Rough figures, taken from calculations and perturbed at random

approximate HSE06 gives an empty O lattice site paired with one F atom in place of a host O atom at nearest-neighbour distance in polar orthorhombic HfO2 (space group Pca21) a binding energy (positive if they attract) (between neutral defects) of 0.65 eV.
approximate HSE06 gives a nearest-neighbor pair of a Ga atom at an interstitial site and Mg on the Ga site in β-Ga2O3 a binding energy of the +2 complex of 1.84 eV.
approximate HSE06 predicts that a single Ge atom replacing Zr with a single F interstitial as its nearest neighbour in baddeleyite (ZrO2) (remark: Ge_Zr–F_i can rearrange into a lower defect; F_i can rearrange into a lower defect) has a binding energy evaluated at mid-gap of 0.64 eV.
approximate HSE06 gives Ge on Al's site next to a vacancy of O in α-Al2O3 (remark: Ge_Al–v_O can rearrange into a lower defect) a binding energy (positive if they attract) (Fermi level at the valence band's top) of -1.02 eV.